# Surrogate-model predictions (not calculations)

1. Li5AgPb (R3m), (11-20) surface: ML-r²SCAN γ_surf 0.60 J m⁻²
2. GaAs3PtSe8 (R3m): ML-r²SCAN bulk modulus B 33.2 GPa
3. Ba4RuO6 (R-3c): ML-r²SCAN electron effective mass m* 6.0 m_e
4. 1L MoTe2 in contact with graphite: ML-r2SCAN+rVV10 work of adhesion W_adh for rigid separation 0.33 J m⁻²
5. LaAg4Si3 (P4/mmm): ML-r²SCAN enthalpy of formation -0.25 eV atom⁻¹
6. AlO2(HAsO4)·H2O (No. 11): ML-HSE estimated band gap Eg 5.07 eV
7. trigonal La2O3 (0001)/tetragonal PbClF (001) interface, lattice match 2: ML-r2SCAN+rVV10 with HSE06 band edges VBO (film − the substrate) 1.12 eV
8. V2MoO5 (No. 63), (150) surface: ML-r²SCAN ionization potential 4.33 eV
9. TiAl5B2PdPt (No. 8): ML-r²SCAN ωp 3.74 eV
10. Sr2HCl2F (No. 129): ML-r²SCAN G 26.2 GPa
11. CuMnCr2Se6 (No. 162): ML-r²SCAN enthalpy of formation -0.64 eV atom⁻¹
12. Ba2PtIrO6 (No. 12): ML-r²SCAN effective mass (holes) 3.3 m_e
13. NbH glass (atomic ratio Nb:H = 46:54, mass density 2.048 g cm⁻³): ML-r²SCAN (remark: a learned potential made the glass) static dielectric constant ε0 15.4
14. InSbSe glass (atomic ratio In:Sb:Se = 17:20:63): ML-r2SCAN+rVV10 (remark: a learned potential made the glass) mass density (ρ) 5.30 g/cm³
15. bilayer MnCl2: ML-r2SCAN+rVV10 (remark: this method failed a lab check) separation energy per unit area 0.188 J m⁻²
16. Be2TeSe (I-42d), Pd on Be's site, in the growth that favours it most: ML-r2SCAN with HSE06 band edges (remark: further charges may be stable) ΔHf (EF = E_VBM + Eg/2) 1.68 eV